Estimates, from a fitted model

Columns: ML-estimated ionization energy [eV]; ML-estimated Debye temperature θ_D [K]
InAs3Br3N3Cl6, 7.12 147
Pt3S7Zn, 6.21 287
LiGeBr3, 6.97 155
CH6OSmCl3, 7.63 242
orthorhombic RbNaBr2 [Cmcm], 7.01 163
cubic Ge3P4 [Fd-3m], 5.80 428
Rb5Mn2F13, 7.26 217
NBr3, 7.14 121
SnS2N2O2, 6.79 212